Q: What does ML-DFT (PBEsol) give for Ba2CoNi2N2 (space group Cmce)?
A: The formation energy per atom is -0.4 eV per atom.

Q: What does ML-HSE06 hybrid DFT give for Sr2La4Al2TeO14 (space group P21/m)?
A: The electronic contribution to the dielectric constant is 3.8.

Q: What does ML-r2SCAN+rVV10 give for MgPTe3 (2L) (remark: this method failed a lab check)?
A: The separation energy per unit area is 0.25 J/m².

Task: estimate the ML-r2SCAN+rVV10 result for HgW2SeS3 (space group P-1) (at 300 K).
Answer: isotopically pure κph 10 W/m·K

Q: What does ML-r2SCAN+U give for a tetragonal double perovskite strontium iron niobate(001) slab?
A: The ionization potential is 4.4 eV.

Task: estimate the ML-r2SCAN meta-GGA result for Ti3Ir on amorphous ZrO2 with 7 O/nm² between them (remark: a learned potential made the glass; this method failed a lab check).
Answer: effective work function (EWF) 3.7 eV

Q: What does ML-r2SCAN+rVV10 with HSE06 band edges give for a NiTiO3 (0001)/Ge (100) junction?
A: The valence-band offset (NiTiO3 minus Ge) is -3.0 eV.

Task: estimate the ML-r2SCAN+rVV10 result for monoclinic SrB2O3(OH)2 (space group P2/c).
Answer: formation energy per atom -2.4 eV per atom

Task: estimate the ML-r2SCAN meta-GGA result for amorphous Si70Y19Sc11 oxide (remark: a learned potential made the glass).
Answer: predicted band gap including tail states 4.6 eV

Q: What does ML-r2SCAN+rVV10 give for fcc Tb (110) covered by SrSe (100), coincidence cell 2 (remark: this method failed a lab check)?
A: The work of separation per unit area is 1.0 J/m².

Task: estimate the ML-r2SCAN meta-GGA result for Ni3Zr on top of a-HfO2, interfacial oxygen 4.5 nm⁻² (remark: a learned potential made the glass).
Answer: unrelaxed work of separation 3.7 J/m²

Task: estimate the ML-r2SCAN meta-GGA result for O and Ca on each other's sites in monoclinic CaZn3O4 (space group Cm) (charge: 0).
Answer: total energy change on exchanging the positions of two nearby atoms 5.2 eV

Task: estimate the ML-r2SCAN meta-GGA result for Si0.91B0.09OxNy glass (N/(N+O) = 0.4) (remark: a learned potential made the glass).
Answer: static relative permittivity εr 5.4

Q: What does ML-r2SCAN meta-GGA give for orthorhombic NbMnB2 (space group Pnma)?
A: The ωp is 2.2 eV.

Q: What does ML-HSE06 hybrid DFT give for Sr0.48Si0.42Ta0.1OxNy glass (N/(N+O) = 0.2) (remark: a learned potential made the glass)?
A: The predicted band gap including tail states is 4.2 eV.

Task: estimate the ML-r2SCAN+U result for triclinic TiOSCl6 (space group P-1) (remark: without LO-TO splitting).
Answer: maximum zone-center phonon frequency (no LO-TO splitting) 1022 cm-1

Task: estimate the ML-HSE06 hybrid DFT result for substitutional phosphorus on the selenium site (P_Se) in cubic IrSbSe (space group P2_13) (remark: further charges may be stable).
Answer: (-/0) level relative to the valence band maximum 0.1 eV

Task: estimate the ML-r2SCAN and r2SCAN+rVV10 result for orthorhombic Rb2S3 (rubidium trisulfide) (space group Cmc2_1).
Answer: low-frequency dielectric constant 6.1

Task: estimate the ML-r2SCAN meta-GGA result for tetragonal SrMn4FeGe2Sb (space group P4/mmm).
Answer: B0 62 GPa

Q: What does ML-r2SCAN meta-GGA give for a tetragonal CeAgSe2(100) slab (space group I4_1md)?
A: The ionization potential is 4.3 eV.

Q: What does ML-DFT (PBEsol) give for tetragonal Ti6In3Mo2N12 (space group P4/nmm)?
A: The resistivity ρ at 300 K is 38 uOhm cm.

Q: What does ML-r2SCAN meta-GGA give for the (010) surface of CaSc2Zr2N5 (space group C2/m)?
A: The specific surface energy is 1.3 J/m².

Q: What does ML-HSE06 hybrid DFT give for substitutional fluorine on the sulfur site (F_S) in triclinic Sb2S3 (antimony trisulfide) (space group P-1) (remark: further charges may be stable)?
A: The (-/0) level relative to the valence band maximum is 1.7 eV.

Task: estimate the ML-r2SCAN meta-GGA result for Al with Ca in solid solution (500 K).
Answer: grain boundary segregation free energy -1.1 eV

Q: What does ML-r2SCAN meta-GGA give for crystalline NbMg on amorphous HfO2 with 2 O/nm² between them (remark: a learned potential made the glass)?
A: The unrelaxed work of separation is 3.0 J/m².

Q: What does ML-r2SCAN meta-GGA give for ZrGa4O8 (space group C2/c)?
A: The electronic contribution to the dielectric constant is 3.7.

Task: estimate the ML-r2SCAN+rVV10 result for Zn2SiO4 (21-31) covered by KCl (100) (remark: this method failed a lab check).
Answer: work of separation per unit area 0.7 J/m²

Task: estimate the ML-r2SCAN meta-GGA result for Ca2TiSiO6 (space group Fm-3m).
Answer: low-frequency dielectric constant 39

Q: What does ML-r2SCAN+rVV10 with HSE06 band edges give for a CrSBr (001)/TiO2 (100) (P4_2/mnm) junction?
A: The valence-band offset (CrSBr minus TiO2) is 1.3 eV.

Q: What does ML-r2SCAN meta-GGA give for glassy Ni70P13Hf12Co5 (remark: a learned potential made the glass)?
A: The ΔE_form is -0.3 eV per atom.

Q: What does ML-HSE06 hybrid DFT give for monoclinic Na3LiHfFeO7 (space group P2/m)?
A: The predicted energy band gap is 1.6 eV.

Task: estimate the ML-r2SCAN+rVV10 result for monoclinic Mg2ZrCu2GeTe8 (space group C2).
Answer: me* 0.6 mₑ